{"compound": "BaCoVSi6", "space_group": "P1", "method": "ML-r2SCAN+U shifted to the HSE06 gap", "threshold energy for direct absorption of 1 per micrometer [eV]": 0.75}